ML estimates for possibly hypothetical materials:

Task: estimate the ML-r2SCAN shifted to the HSE06 gap result for CsCuAlF$_6$ in #74.
Answer: estimated onset above band gap 0.112 eV